Lab notebook, p. 12: CoTmSb, ML-estimated total thermal conductivity = 0.68 W m⁻¹ K⁻¹
pretty sure the ML-estimated elastic modulus of Ti0.9Cr0.1C is 508 GPa
The ML-estimated highest phonon frequency of HReO4 (No. 88), for what it's worth, is 2100 cm-1.
Typical ML-estimated Debye temperature of Li2PPt3 [No. 212]: 220 K